A fitted model's guesses for real and hypothetical materials.

When DyOBr [Pmmn, No. 59] is calculated with ML-r2SCAN+rVV10, the second-order elastic constant C33 is 21 GPa. We ran ML-r2SCAN+rVV10 and r2SCAN on CsCeSe₂ [R3̄m, No. 166] and found that its hole polaron binding energy is 128 meV. When Na₃Ba₄(SiO₃)₃F₅ [P6₃mc, No. 186] is calculated with ML-r2SCAN + spin-orbit coupling, the conduction-band spin splitting is 0 meV. We ran ML-r2SCAN on NbVPt₂ [P4/mmm, No. 123] and found that its Debye sound velocity vD is 3.3 km/s. When BaScCu2 [P4/mmm] is calculated with ML-r2SCAN, the imaginary dielectric function ε2 (interband only) at 1 eV is 18. We ran ML-r2SCAN on Sm₃Ti₂Ru₄ [C2/m, No. 12] (remark: 4f moments left out) and found that its absolute spin polarisation at the Fermi level is 2 %. We ran ML-r2SCAN on La₃Nb₂P₂N₄ [I4/mmm, No. 139] and found that its lowest bare plasma energy over all polarisations is 0.4 eV. We ran ML-r2SCAN+U on BaLa₁₅Ni₈O₃₂ [P4/mnc, No. 128] and found that its estimated minimum direct energy gap is 0.5 eV. We ran ML-r2SCAN+rVV10 with HSE06 band edges on Fm-3m Au(100) on I4/mmm Na2HgO2(001) (remark: this method failed a lab check) and found that its hole Schottky barrier is 0.9 eV. We ran ML-r2SCAN on SrMn₄Ge₁₂ [Im3̄, No. 204] and found that its mass density is 6.4 g cm⁻³. We ran ML-r2SCAN on Ca₂AuPd₆ [P3̄m1, No. 164] and found that its reflectance at 633 nm is 58 %. When Ra(SeH)₂ [P2₁/c, No. 14] is calculated with ML-r2SCAN shifted to the HSE06 gap, the energy at which direct absorption first reaches 10 per micrometre is 4.3 eV. We ran ML-r2SCAN on CsHfSc₂₇Ge₄C₂₀ [P2, No. 3] and found that its ρλ product along the best axis is 26 ×10⁻¹⁶ Ω m². When Ti₂Co(PO₄)₃ [R3̄c, No. 167] is calculated with ML-r2SCAN+U, the hole effective mass along the c axis is 6 m_e. When Hf₈CTe₃S₃ [R3̄m, No. 166] is calculated with ML-r2SCAN+rVV10, the lowest free-carrier plasma energy is 1.6 eV. When Ba3TiO5 [R3c] is calculated with ML-r2SCAN, the estimated ∂Eg/∂(ln V) is -0.1 eV. We ran ML-r2SCAN+U on Sr₂CuCrO₆ [I4/m, No. 87] and found that its E(VB) − E(VB−1) in the spin channel of the valence-band maximum is 0.11 eV. We ran ML-r2SCAN on V4Ga2Sn4Pd18Pt [P-3m1] and found that its energy of the lowest non-ferromagnetic order relative to the ferromagnetic state is -51 meV per magnetic atom. When NiPdTeO₆ [P312, No. 149] is calculated with ML-r2SCAN + spin-orbit coupling, the valence-band spin splitting is 33.6 meV. When Hf3PdAl3Ge2 [P-62m] is calculated with ML-r2SCAN, the mass density is 10 g cm⁻³. We ran ML-r2SCAN on Ba₄CoGe [C2/c, No. 15] and found that its spin polarisation of the current is 9 %. We ran ML-r2SCAN on V_Sc× in Sc₅RhSb₂ [I4/mcm, No. 140] and found that its change in net spin moment caused by a single vacancy is -0.31 μB. When Ag₄Au₅ [I4/mmm, No. 139] is calculated with ML-r2SCAN, the universal anisotropic index is 1.0. We ran ML-r2SCAN on Ca₅Rh₂Ni₂ [Cmce, No. 64] and found that its percentage of solar radiation absorbed by an opaque slab is 47 %.